Estimated by a model fitted to DFT

At the ML-predicted HSE06 level, a Br atom occupying an O site paired with Br replacing an O atom in quartz-type GeO2 (remark: shallow levels aren't counted) shows a position of the +2/+1 level above the VBM of 4.22 eV. At the surrogate r2SCAN level, diffusing Ti interstitials [+3] in rock-salt MgO shows an activation energy for migration of 1.51 eV. According to ML-estimated HSE06, one Mn atom in an interstitial position paired with the Ta-on-Hf substitution at nearest-neighbour distance in polar orthorhombic HfO2 (remark: shallow levels aren't counted) has a E_C − ε(+1/0) of 1.91 eV. At the ML-estimated HSE06 level, the As_O-Mo_Al complex in α-Al2O3 (space group R-3c) shows a charge-conserving binding energy for As_O(+2) + Mo_Al(+2) → As_O–Mo_Al(+4) of -0.26 eV. According to estimated HSE06, a complex of Cl replacing an O atom and Li in place of one Zr atom in monoclinic ZrO2 (space group P21/c) has a binding energy (positive if they attract) (Cl_O(+1) + Li_Zr(-1) → Cl_O–Li_Zr(0)) of 2.04 eV. At the estimated HSE06 level, substitutional Li on the Be site next to a vacancy left by a missing Be atom in bromellite (BeO) shows a binding energy of the pair in charge state 0 of 1.2 eV. According to ML-estimated HSE06, a complex of an extra Ni atom between lattice sites and the P-on-O substitution at nearest-neighbour separation in bixbyite In2O3 has an energy gain upon P_O(-1) + Ni_i(+2) → P_O–Ni_i(+1) of 1.46 eV. According to ML-predicted HSE06, Al at a site normally held by La adjacent to W substituting for La in hexagonal La2O3 (space group P-3m1) has a binding energy (positive if they attract) (Fermi level at mid-gap) of 0.57 eV. According to ML-HSE06, the nearest-neighbour pair of W occupying one B site and C on the B sublattice in bulk hexagonal BN (remark: shallow levels aren't counted) has a ε(+1/0) − E_V of 3.45 eV. According to ML-estimated HSE06, interstitial Be and a single Fe interstitial side by side in diamond has a complex binding energy, Be_i(+1) + Fe_i(+1) → Be_i–Fe_i(+2) of -0.19 eV. According to ML-HSE06, the nearest-neighbour pair of an interstitial F atom and substitutional B on the Ge site in diamond-cubic Ge (space group Fd-3m) has a binding energy (positive if they attract) (B_Ge(-1) + F_i(-1) → B_Ge–F_i(-2)) of -0.2 eV. At the estimated HSE06 level, Al on C's site next to Sc on Si's site in 4H-SiC (remark: shallow levels aren't counted) shows a thermodynamic 0/-1 level above the valence band of 1.6 eV. According to surrogate HSE06, Fe_Ti with a neighbouring V_Ti, q = -3 in rutile TiO2 has a long-range migration barrier of 1.9 eV. At the estimated HSE06 level, N on O's site next to Te on O's site in rutile SnO2 shows a reaction energy gain for N_O(0) + Te_O(+2) → N_O–Te_O(+2) of 1.2 eV. According to ML-estimated HSE06, a nearest-neighbor pair of the hafnium vacancy and aluminum on the zirconium site in Hf0.5Zr0.5O2 in hafnia's polar orthorhombic form, with Hf and Zr in alternate (001) planes (remark: shallow levels aren't counted) has a CBM-referenced depth of ε(-3/-5) of 3.39 eV. According to estimated r2SCAN, interstitial Au carrying total charge +2 in HfSiO4 (space group I41/amd) (zircon-type) has a migration barrier of 0.51 eV.